ML estimates for possibly hypothetical materials (not simulated directly).

* Zr2Ge3Si in C2221, neutral Zr vacancy, Zr-rich: ML-r2SCAN E_form 4.2 eV
* SrO in Fm-3m, Li on Sr's site, in the growth that favours it most: ML-r²SCAN with HSE06 band edges (remark: further charges may be stable) formation energy (EF = Eg/2) 0.4 eV